a-Mg0.46Si0.45Zr0.09O1.54; ML-r2SCAN+rVV10 (remark: a learned potential made the glass); ΔEf -3.05 eV/atom
P63/mmc Ti(0001) on F-43m ZnSe(110); ML-r2SCAN+rVV10 (remark: this method failed a lab check); work of interfacial separation 2.32 J m⁻²
BiThTaO6 (space group Imm2), (110) surface; ML-r2SCAN; IP 6.41 eV
amorphous As40Ge14Si46; ML-HSE06 (remark: a learned potential made the glass); predicted E_gap (excl. tail states) 1.92 eV